monoclinic Ag2 Mn1 O6 Tl2 [C2/m] / ML-DFT (r2SCAN) / electron density-of-states effective mass 0.42 m₀